{"formula": "PdAl7Bi2Sb2", "sg": "I4/mmm, no. 139", "xc": "ML-r²SCAN", "unscreened plasma frequency [eV]": 4.23}